# Machine-learning estimates

Ga5ZnBa2 [Cmcm, No. 63] by ML-r²SCAN -> bandwidth of hyperbolic dispersion 0.000 eV